Surrogate-model predictions for possibly hypothetical materials (not simulated directly)

formula; space group; functional; hole mass [m_e]
Rb2CoI4; P21/m; ML-r2SCAN+U+rVV10; 2.96
monoclinic K2CO3; No. 15; ML-DFT-r2SCAN; 7.4
cubic cesium sodium americium iodide (Cs2NaAmI6); No. 225; ML-r2SCAN+rVV10; 2.04
triclinic ZnSn2SiO5; No. 2; ML-r2SCAN+rVV10; 1.41
monoclinic strontium chromium sulfide (SrCr4S7); No. 14; ML-DFT-r2SCAN; 3.07
trigonal Cs3K(CO3)2; No. 164; ML-DFT-r2SCAN; 5.6
orthorhombic lithium yttrium silver selenide (LiY2AgSe4); No. 74; ML-DFT-r2SCAN; 0.63
triclinic C30H16FeN6O2; No. 2; ML-r2SCAN+rVV10; 13.5
Na6MoO6; R-3; ML-DFT-r2SCAN; 14.1
Ba(PF6)2; P21; ML-r2SCAN+rVV10; 23.9
triclinic Yb9H8I3NO2; No. 2; ML-r2SCAN+rVV10; 29.4
rhombohedral zinc nickel vanadium oxide (ZnNi2V2O8); No. 148; ML-r2SCAN+U; 4.0
Cs4PuNpS4O4; C2; ML-r2SCAN+rVV10; 6.6
rhombohedral cesium potassium chloride (Cs5K3Cl8); No. 166; ML-r2SCAN+rVV10; 3.7
triclinic indium molybdenum oxide (In3MoO7); No. 1; ML-r2SCAN+U; 6.0
triclinic H29C19N9O21; No. 2; ML-r2SCAN+rVV10; 15.7